Estimates, from a fitted model

For each compound: ML-estimated Young's modulus [GPa]; ML-estimated mean atomic volume [Å³/atom]
Ga6P is 90 20.3
Ba0.92Ni4Sb7.92Sn4.08 is 110 23.6
Ta0.99Ti0.01C0.98 is 510 10.98
Zr0.9Ti0.1C0.94 is 399 13.06
Cr2PdB2 is 326 9.87
CrCd is 98 17.50
Ba2ZnMnN2 is 71 21.1
Ti2In3 is 132 20.0